* orthorhombic perovskite NaMgF<sub>3</sub>(001) deposited on cubic InP(110): ML-r²SCAN+rVV10 (remark: this method failed a lab check) work of separation per unit area 0.69 J/m^2
* hexagonal NbB<sub>2</sub>(10-11) deposited on fcc Au(100): ML-r²SCAN+rVV10 (remark: this method failed a lab check) work of separation per unit area 2.52 J/m^2
* cubic LuNiSb(110) deposited on rhombohedral Sb<sub>2</sub>Te<sub>3</sub>(0001): ML-r²SCAN+rVV10 (remark: this method failed a lab check) work of separation per unit area 1.06 J/m^2
* P-31c Ti3O(0001) on Fm-3m ZrO2(111): ML-r²SCAN+rVV10 (remark: this method failed a lab check) work of separation per unit area 2.75 J/m^2
* Pnma Ca2Ge(100) on R-3c MgCO3(10-14): ML-r²SCAN+rVV10 (remark: this method failed a lab check) work of separation per unit area 0.61 J/m^2
* rhombohedral GaF<sub>3</sub>(01-12) deposited on tetragonal Ti<sub>5</sub>Se<sub>4</sub>(100): ML-r²SCAN+rVV10 (remark: this method failed a lab check) work of separation per unit area 1.08 J/m^2
* tetragonal KAgO(110) deposited on cubic ZrRu(110): ML-r²SCAN+rVV10 (remark: this method failed a lab check) work of separation per unit area 2.02 J/m^2
* rhombohedral TlSbTe<sub>2</sub>(0001) deposited on rhombohedral KDyS<sub>2</sub>(0001): ML-r²SCAN+rVV10 (remark: this method failed a lab check) work of separation per unit area 0.66 J/m^2
* orthorhombic YSi(001) deposited on cubic LaS(100): ML-r²SCAN+rVV10 (remark: this method failed a lab check) work of separation per unit area 1.16 J/m^2
* C-type Gd<sub>2</sub>O<sub>3</sub>(110) deposited on rhombohedral RbDyO<sub>2</sub>(10-11): ML-r²SCAN+rVV10 (remark: this method failed a lab check) work of separation per unit area 1.20 J/m^2
* cubic LuPd(110) deposited on cubic HfN(100): ML-r²SCAN+rVV10 (remark: this method failed a lab check) work of separation per unit area 2.13 J/m^2
* face-centered cubic Ag(111) deposited on tetragonal CuGaTe<sub>2</sub>(110): ML-r²SCAN+rVV10 (remark: this method failed a lab check) work of separation per unit area 1.02 J/m^2